These calculated values have been blurred a little, so none is exact

{"compound": "monoclinic HfO2", "space_group": "P21/c", "system": "Y on Hf's site next to interstitial H", "method": "approximate DFT-HSE06", "association energy (isolated defects minus complex) for neutral pair from neutral constituents [eV]": 5.66}